Surrogate-model predictions

compound	space group	system	method	migration barrier [eV]
hexagonal GaN	P6₃mc, No. 186	O hopping between interstitial positions, wurtzite, doubly negative	estimated r2SCAN	1.43